# Approximate values from a learned model for possibly hypothetical materials (not simulated directly)

Calculations on Fm-3m LiF(100) on I41/a BaMoO4(001) with ML-r²SCAN+rVV10 (remark: this method failed a lab check) yield a work of separation of 0.49 J/m².
Calculations on a tetragonal CdZnTe₂ (100) [zincblende (110)]/orthorhombic AlGaN₂ (100) [wurtzite (11-20)] junction with ML-r²SCAN+rVV10 (remark: this method failed a lab check) yield a work of separation of 0.69 J/m².
With ML-r²SCAN+rVV10, we obtain for an antiperovskite K₃AuO (110)/rhombohedral Ba₃W₂O₉ (011̄2) junction (remark: this method failed a lab check) a work of separation of 0.56 J/m².
With ML-r²SCAN+rVV10, we obtain for a rhombohedral CrI₃ (0001)/mullite-type Bi₂Al₄O₉ (010) junction (remark: this method failed a lab check) a work of separation of 0.16 J/m².
With ML-r²SCAN+rVV10, we obtain for a cubic CuCl (110)/cubic SrO (100) junction (remark: this method failed a lab check) a work of separation of 0.62 J/m².
Calculations on a tetragonal ScPO₄ (110)/cubic YH₂ (111) junction with ML-r²SCAN+rVV10 (remark: this method failed a lab check) yield a work of separation of 1.31 J/m².
Calculations on a ferroelectric orthorhombic ZrO₂ (110)/orthorhombic Ba₃P₄ (100) junction, coincidence cell 3 with ML-r²SCAN+rVV10 (remark: this method failed a lab check) yield a work of separation of 1.11 J/m².
Calculations on a cubic ScSb (100)/TiSi₂ (111) [Fddd] junction with ML-r²SCAN+rVV10 (remark: this method failed a lab check) yield a work of separation of 1.09 J/m².
With ML-r²SCAN+rVV10, we obtain for a hexagonal VB₂ (101̄1)/chalcopyrite AgGaTe₂ (110) junction (remark: this method failed a lab check) a work of separation of 1.05 J/m².
With ML-r²SCAN+rVV10, we obtain for a cubic BaF₂ (110)/tetragonal CuBSe₂ (101) junction (remark: this method failed a lab check) a work of separation of 0.44 J/m².
Calculations on a fcc Al (100)/cubic InSb (110) junction with ML-r²SCAN+rVV10 (remark: this method failed a lab check) yield a work of separation of 0.87 J/m².
With ML-r²SCAN+rVV10, we obtain for a fcc Co (100)/orthorhombic Cr₃C₂ (001) junction (remark: this method failed a lab check) a work of separation of 4.88 J/m².